## PbAs₂O₆ in P-31m, neutral O vacancy defect (Vac_O), O-rich growth conditions
ML-r²SCAN results
ΔE_f: 3.8 eV

## monolayer MoSe2 on AuIn2(111)
ML-r2SCAN+rVV10 with HSE06 band edges results
remark: this method failed a lab check
n-type Schottky barrier height: 0.6 eV

## tetragonal RbAgO(100)/monoclinic NiPS₃(001)
ML-r2SCAN+rVV10 with HSE06 band edges results
valence band offset of RbAgO with respect to NiPS₃: 1.3 eV

## HgCa₆GeS₈ in R-3m
ML-r2SCAN+rVV10 results
estimated E_g: 1.6 eV

## RaSr6O(PO4)4 in R-3m
ML-r²SCAN results
estimated E_g: 4.7 eV

## Rb2Th(TaO4)2 in R3m
ML-r²SCAN results
valence-band hole effective mass: 4 m_e

## BiAl₆LaF₂₄ in Pccn, F vacancy defect (Vac_F)
ML-DD-RSH-CAM results
remark: further charges may be stable
trap level E_t − E_v (+1/0): 8.3 eV

## InCdAsS in R3m, Au substitutional on As (Au_As)
ML-DD-RSH-CAM results
remark: further charges may be stable
trap level E_t − E_v (0/-1): 0.7 eV

## CaTa3Ni4B5 in C2/m
ML-r2SCAN, from the Fermi surface results
mean intraband plasma frequency: 2.7 eV

## CrIn₂Cl₄ in I4/mmm
ML-r2SCAN+U+rVV10 results
plasma energy: 1.8 eV

## amorphous Ni61Ti24La15 oxide
ML-r2SCAN+rVV10 results
remark: a learned potential made the glass
material density: 5.4 g/cm^3

## MgInAs in R-3m
ML-r²SCAN results
resistivity ρ at 300 K: 63 μΩ cm

## ThAgRbS₃(130) surface in Cmcm
ML-r2SCAN+rVV10 results
γ_surf: 0.6 J/m²

## Sn₈Au₂Ag in C2/m
ML-r²SCAN results
plasma energy: 5.2 eV

## sodium nickel trifluoride (NaNiF₃) in R-3c
ML-r²SCAN results
compression modulus: 85 GPa

## NbCoCa₂O₆ in P2₁/m
ML-r2SCAN+U results
conduction-band effective mass: 12 m_e

## Ir₃Ta₆C₇(011) surface in P2₁/m
ML-r²SCAN results
γ_surf: 2.2 J/m²

## Cu₅Ta in F-43m
ML-r²SCAN results
shear modulus of elasticity: 81 GPa

## GaP₀.₃₇₅Sb₀.₆₂₅/In₀.₇₅Ga₀.₂₅As₀.₉₃₇₅P₀.₀₆₂₅ heterojunction, coherently strained to (001)-oriented In₀.₂₅Al₀.₇₅As
ML-HSE06+SOC results
remark: this method failed a lab check
valence band offset of GaP₀.₃₇₅Sb₀.₆₂₅ with respect to In₀.₇₅Ga₀.₂₅As₀.₉₃₇₅P₀.₀₆₂₅: 0.4 eV

## CoZrP in Pnma
ML-r²SCAN results
remark: without LO-TO splitting
highest phonon wavenumber at q = 0 (without LO–TO splitting): 389 cm^-1

## MoSO₄ in Pnma
ML-r2SCAN+U results
mean linear CTE at 300 K: 9 10⁻⁶/K

## YSiHIF₃ in P4₂mc
ML-r²SCAN results
estimated E_g: 2.5 eV

## Ag2CdSiTeS3 in Cm, Ru on Ag's site
an ML model of the study of a defect (r2SCAN, against HSE06's band edges) results
remark: further charges may be stable
defect formation energy E_f (E_F at midgap, most favorable chemical potentials): 2.6 eV

## orthorhombic Sb₂S₃(100) with a cubic HfN(100) overlayer
ML-r2SCAN+rVV10 with HSE06 band edges results
remark: this method failed a lab check
n-type Schottky barrier height: 0.4 eV